ML-r2SCAN meta-GGA gives melt-quenched amorphous In0.72Ga0.13Zn0.1Sr0.05O1.425 (remark: a learned potential made the glass) a DC dielectric constant of 15.2.
ML-r2SCAN meta-GGA predicts that melt-quenched amorphous Nb0.53P0.47O2.5 (remark: a learned potential made the glass) has a DC dielectric constant of 13.5.
ML-r2SCAN meta-GGA predicts that melt-quenched amorphous Ge0.7Hf0.23Al0.07O1.965 (remark: a learned potential made the glass) has a DC dielectric constant of 8.7.
ML-r2SCAN meta-GGA predicts that melt-quenched amorphous Hf0.87Sr0.13OxNy (N/(N+O) = 0.22) (remark: a learned potential made the glass) has a DC dielectric constant of 20.0.
ML-r2SCAN meta-GGA gives melt-quenched amorphous Si0.74Sr0.2B0.06OxNy (N/(N+O) = 0.4) (remark: a learned potential made the glass) a DC dielectric constant of 7.8.
ML-r2SCAN meta-GGA gives melt-quenched amorphous Si0.57Nb0.43OxNy (N/(N+O) = 0.46) (remark: a learned potential made the glass) a DC dielectric constant of 13.4.
ML-r2SCAN meta-GGA gives amorphous Ge10As15Se46Te29 (remark: a learned potential made the glass) a DC dielectric constant of 14.7.
ML-r2SCAN meta-GGA gives melt-quenched amorphous Ti0.53Si0.35Hf0.12O2 (remark: a learned potential made the glass) a DC dielectric constant of 13.3.